Machine-learning estimates, not calculations

{"compound": "Rh(111) coating on Mo-ended cubic perovskite-structured SrMoO3(001)", "method": "estimated r2SCAN+rVV10", "remark": "this method has passed no lab check, and failed one on pairs that react", "separation work [J m-2]": 2.81}
{"compound": "Im-3m Nb(100) on I4/mmm Sr4P2O(101)", "method": "estimated r2SCAN+rVV10", "remark": "this method failed a lab check: work of separation", "ideal work of separation (W_sep) [J m-2]": 1.5}